Within ML-HSE06, a Na self-interstitial (Na_i) in tetragonal Na2HgO2 (I4/mmm) (remark: further charges may be stable) is found to have a transition level above valence band (+1/0) of 2.6 eV.
triclinic Ge4H7MgBr3O6S (P-1) was studied in ML-r²SCAN+rVV10, where its hole mass equals 2.4 m_e.
Within ML-r²SCAN, orthorhombic HfNpN4 (Cmcm) is found to have a formation energy of -1.3 eV per atom.
Within ML-r²SCAN, orthorhombic Ca2Ag3Zn4 (Fmmm) is found to have a predicted band gap of 0.0 eV.
Within ML-HSE06 + spin-orbit coupling, AlAsSb (87.5% Sb)/AlGaSb (87.5% Al) on a (110) GaAs substrate (remark: this method failed a lab check) is found to have a hole barrier from the first layer into the second of -0.2 eV.
Within ML-r²SCAN, monoclinic K3TaH8 (Cm) is found to have a mean electron effective mass of 1.5 electron masses.
hexagonal LaVO4 (P6222) (evaluated at temperature T = 300 K) was studied in ML-r²SCAN+U, where its isotopically pure lattice thermal conductivity equals 4 W/(m K).
cubic CoSi(110) on a hexagonal TaB2(10-11) substrate was studied in ML-r²SCAN+rVV10 (remark: this method failed a lab check), where its work of separation equals 2.7 J/m².
Within ML-r²SCAN, orthorhombic Ta7V7CoNi15P2 (Amm2) is found to have a predicted band gap of 0.0 eV.
orthorhombic Sr3Hf2S7 (Cmmm) was studied in ML-r²SCAN+rVV10, where its mean electron effective mass equals 0.3 electron masses.
Within ML-r²SCAN+rVV10 with HSE06 band edges, F-43m AlSb(110) on Fm-3m Li2O(111) is found to have a valence offset (film less substrate) of 1.4 eV.
Within ML-r²SCAN+rVV10, B32 LiGa(110) on a cubic CoSi2(110) substrate (remark: this method failed a lab check) is found to have a work of separation of 2.5 J/m².
Within ML-r²SCAN, Dy2MgHfSe6 (P21/c) (remark: 4f levels left out) is found to have a predicted band gap of 1.7 eV.
Within ML-r²SCAN with HSE06 band edges, ZnO(10-10) covered by ErAu2 (remark: this method failed a lab check; 4f levels left out) is found to have an electron barrier of -0.4 eV.
Within ML-r²SCAN, tetragonal Y2GaGe3RuAu2 (I4/mmm) is found to have a shear modulus of 42 GPa.
the cubic LuN (100) surface (Fm-3m) (from the bulk band edges) was studied in ML-HSE06, where its ionization potential equals 3.9 eV.
Within ML-r²SCAN with HSE06's shift, amorphous Hf83Zr17 oxynitride with 17% N (remark: a learned potential made the glass; this method failed a lab check) is found to have a predicted Tauc gap of 3.9 eV.
melt-quenched amorphous Se-Ge (33 at.% Ge, balance Se) was studied in ML-r²SCAN+D3 (remark: a learned potential made the glass), where its predicted gap without tail states equals 1.7 eV.
a crystalline CdTi/HfO2 gate stack, interfacial oxygen 4.5 nm⁻² was studied in ML-r²SCAN (remark: a learned potential made the glass; this method failed a lab check), where its effective work function equals 3.8 eV.
Within ML-r²SCAN+rVV10 with HSE06 band edges, cubic NaBr(100) covered by face-centered cubic Pd(111) (remark: this method failed a lab check) is found to have an electron barrier of 2.1 eV.
Within ML-HSE06 + spin-orbit coupling, InP/HgMgS (6.25% Hg) on a (001) InP substrate (remark: this method failed a lab check) is found to have a hole barrier from the first layer into the second of 1.5 eV.
CdZnTe2(001) covered by YZn was studied in ML-r²SCAN, where its interface energy equals -0.8 J/m².
A Co interstitial (Co_i) in alpha-HfMo2O8 (under the most favorable growth conditions for the defect) was studied in ML-r²SCAN+rVV10 with HSE06 band edges (remark: further charges may be stable), where its formation energy with Fermi level in mid gap equals -0.2 eV.
orthorhombic As2SO6(001)/monoclinic HfSe3(001) was studied in ML-r²SCAN+rVV10 with HSE06 band edges, where its valence offset (film less substrate) equals -2.0 eV.